formula & functional & remark & per-atom formation energy [eV/atom] \\
\hline
glassy Al₀.₄₁Ta₀.₂₉Bi₀.₂₄Ti₀.₀₆O₁.₈₂ & ML-r2SCAN+rVV10 & a learned potential made the glass & -2.76 \\